crystal; symmetry; system; method; remark; result
monoclinic Sr2EuUO6; P2_1/c; -; ML-HSE06; -; predicted E_gap 1.3 eV
a-Mg0.76Si0.14Ti0.1O1.24; -; -; ML-r2SCAN+rVV10; a learned potential made the glass; formation energy -3.0 eV/atom
monoclinic Hf8MgAl8Cu7Ni8; Cm; -; ML-r²SCAN; -; predicted E_gap 0.0 eV
hexagonal Hf3Ti2HgB8; P-6m2; -; ML-r²SCAN; -; resistivity ρ at 300 K 13 uOhm cm
hexagonal AcBO3(11-20) surface; P6_322; -; ML-r²SCAN; -; surface energy per unit area 0.8 J m⁻²
AgPOF4; P21/c; -; ML-r²SCAN; -; electron band mass 0.6 m_0
a-Ge0.26Si0.12Sb0.07Te0.48Se0.07; -; -; ML-HSE06; a learned potential made the glass; predicted band gap excluding tail states 1.5 eV
a-Ge0.25Si0.15Te0.21Se0.39; -; -; an ML model of a learned potential; -; specific mass 4.2 g/cm3
tetragonal Ru2NiZnCu2Al2; P-4m2; -; ML-r²SCAN; -; free-carrier plasma frequency 4.3 eV
hexagonal SrZn4Ge; P-6m2; -; ML-r²SCAN; -; incompressibility 63 GPa
orthorhombic TbCrGa2Se4S2; Pna2_1; -; ML-r²SCAN; without LO-TO splitting; ω_max(Γ) 367 cm-1
Cu2HgPTe3Se; Cm; Hg vacancy; ML-HSE06; further charges may be stable; transition level ε(0/−) measured from the VBM 0.0 eV
P63/mcm Ti5Si3(10-10) on F-43m AlSb(111)B, fit 2; -; -; ML-r2SCAN+rVV10 with HSE06 band edges; this method failed a lab check; n-type barrier height 1.1 eV
rhombohedral InSbS3; R-3m; -; ML-r2SCAN+rVV10; -; Tr(κL)/3 of the isotopically pure material at room temperature (BTE, r2SCAN functional) 1.9 W/mK
Zn on amorphous SiO2; -; -; ML-r²SCAN; a learned potential made the glass; work of separation W_sep without relaxation 0.2 J m⁻²
hexagonal Mg3Cd4S7; P6_3; Cd/S site exchange, charge: 0; ML-r²SCAN; -; swap energy ΔE_swap for two nearby atoms 5.4 eV
TiCuBi; P4/nmm; (001) surface; ML-r²SCAN; -; work function 4.2 eV
a-In0.5Sn0.26Hf0.24O1.75; -; -; ML-r2SCAN+rVV10; a learned potential made the glass; gravimetric density 7.4 g/cm3
tetragonal Lu18In12Sb25(110) surface; P4/mbm; -; ML-r²SCAN; -; work function 4.0 eV
interface between Ir3Y and HfO2; -; -; ML-r²SCAN; "a learned potential made the glass; this method failed a lab check"; Φm,eff 3.9 eV
CaPtGe2; Cmcm; (100) surface; ML-r²SCAN; -; surface energy per unit area 1.0 J m⁻²
interface between Mg3Ti and ZrO2, interfacial oxygen 2 nm⁻²; -; -; ML-r²SCAN; "a learned potential made the glass; this method failed a lab check"; Φm,eff 3.5 eV
C22H40N6NiO2; P-1; -; ML-HSE06; -; high-frequency dielectric constant ε∞ 2.6
a-Ga0.51S0.49; -; -; ML-r2SCAN+rVV10; a learned potential made the glass; formation energy -0.7 eV/atom